ML-r2SCAN meta-GGA predicts that orthorhombic MnCu2Ga3 (Cmmm) has a Poisson coefficient of 0.295.